## Ba(110) on Ta-ended TaN(10−12) (tungsten carbide structure)
ML-r2SCAN+rVV10 results
remark: this method failed a lab check
interfacial work of separation: 1.96 J m⁻²

## CoRb₂Rh₂S₄ (space group #69), (001) slab
ML-r2SCAN+rVV10 results
ionization potential: 2.04 eV

## Yb₃Ge₅ deposited on AlN(101̄0)
ML-r2SCAN with HSE06 band edges results
remark: this method failed a lab check
Schottky barrier height for electrons: 2.52 eV

## Mn (manganese) (space group #194)
ML-DFT (PBEsol) results
electron-phonon resistivity at 300 K: 66 μΩ·cm

## CuLiSiTe₄Zn (space group #82), Mg-on-Li substitution (Mg_Li)
ML-r2SCAN+rVV10 with HSE06 band edges results
remark: further charges may be stable
(+/0) CTL above the VBM: 1.43 eV

## bilayer NbNiTe5
ML-r2SCAN+rVV10 results
remark: this method failed a lab check
work of adhesion: 0.351 J m⁻²

## NiMoO₄ (nickel molybdate) (space group #63)
ML-HSE06 hybrid DFT results
ion-clamped dielectric constant: 3.84

## double-layer V₂Te
ML-r2SCAN+rVV10 results
remark: this method failed a lab check
work of adhesion: 0.424 J m⁻²

## As₇Ga₈P (space group #216), V_Ga migration, ion charge: 3, path: the easiest
ML-r2SCAN+rVV10 on a learned potential's paths results
migration barrier E_m: 2.07 eV

## amorphous Al53Ge34Zr13 oxide
ML-r2SCAN with HSE06's shift results
remark: a learned potential made the glass; this method failed a lab check
predicted Tauc gap: 5.05 eV

## Bi₄Br₂Ir (space group #12)
ML-HSE06 hybrid DFT results
predicted VBM–CBM gap: 0.32 eV

## Ba₀.₅Sr₀.₅ZrO₃/Sr₀.₅Pb₀.₅Zr₀.₅Ge₀.₅O₃ heterojunction grown on KTaO₃(001)
an ML model of a dielectric-dependent hybrid with spin–orbit coupling results
remark: this method failed a lab check
conduction band lineup (Sr₀.₅Pb₀.₅Zr₀.₅Ge₀.₅O₃ measured from Ba₀.₅Sr₀.₅ZrO₃): -0.03 eV

## Hf(0001) [P6₃/mmc]/BaBiO₃(001) [C2/m] contact
ML-r2SCAN+rVV10 with HSE06 band edges results
remark: this method failed a lab check
Schottky barrier height for electrons: -0.24 eV

## NiRe₃Ti₄ (space group #123)
ML-r2SCAN meta-GGA results
ΔH_f: -0.45 eV/atom

## Bi₂CoO₄ (space group #139), (001) slab
ML-r2SCAN meta-GGA results
surface energy: 0.39 J m⁻²

## Al₀.₄₇Nb₀.₄₂Fe₀.₁₁ amorphous alloy
ML-r2SCAN meta-GGA results
remark: a learned potential made the glass
energy of formation: -0.11 eV/atom

## Nb2C (space group I41/amd), (100) surface
ML-BEEF-vdW, on RPBE's structures results
BEEF-vdW-computed energy of adsorption for CO: -3.25 eV

## BaSrTiS4 (space group P21/m), at 300 K
ML-r2SCAN+rVV10 results
k_L (no isotope scattering): 0.72 W/(m·K)

## Ca₂HfO₄ (space group #55), interchange of one Ca atom and one Hf atom, charge: 0
ML-r2SCAN meta-GGA results
close anti-site pair energy: 1.43 eV

## V₅Si₃ deposited on AlN(0001)
ML-r2SCAN with HSE06 band edges results
remark: this method failed a lab check
Schottky barrier height for electrons: 2.40 eV

## AuBaO₃Sc (space group #63), interstitial Au diffusion, ion charge: 1, path: the easiest
ML-HSE06 on a learned potential's paths results
migration barrier E_m: 0.35 eV

## Sr₀.₅Pb₀.₅ZrO₃/PbSnO₃ heterojunction grown on BaZrO₃(001)
an ML model of a dielectric-dependent hybrid with spin–orbit coupling results
remark: this method failed a lab check
conduction band lineup (PbSnO₃ measured from Sr₀.₅Pb₀.₅ZrO₃): -1.79 eV

## ScSi deposited on ZnO(101̄0)
ML-r2SCAN with HSE06 band edges results
remark: this method failed a lab check
Schottky barrier height for electrons: -0.28 eV

## CaMgO₅Rh₂ (space group #55)
ML-r2SCAN+U and HSE06 results
ion-clamped dielectric constant: 5.39

## Pbam Pb3O4(110) on R-3m PtTe(0001)
ML-r2SCAN+rVV10 results
remark: this method failed a lab check
interfacial work of separation: 0.32 J m⁻²

## Zr2ON2 (space group C2/c)
ML-r2SCANh results
static relative permittivity: 26.4

## La4SiCS6 (space group P-1), (100) surface
ML-r2SCAN+rVV10 results
ionization potential: 4.84 eV

## a-Y₀.₁₃Ge₀.₁₂As₀.₂₂Te₀.₅₃
ML-HSE06 hybrid DFT results
remark: a learned potential made the glass
predicted E_g (without band tails): 1.54 eV

## Al₃In₂O₁₂Y₃ (space group #230), (110) slab, from the bulk band edges
ML-HSE06 hybrid DFT results
ionization potential: 7.59 eV

## BaCdKPTe (space group #36), at 300 K
ML-r2SCAN+rVV10 results
k_L (no isotope scattering): 1.37 W/(m·K)

## Au₃S₃Y (space group #148)
ML-r2SCAN meta-GGA results
ion-clamped dielectric constant: 8.6

## Li₁₆O₄₈PTa₁₅ (space group #8)
ML-r2SCAN meta-GGA results
valence-band hole effective mass: 5.2 m_0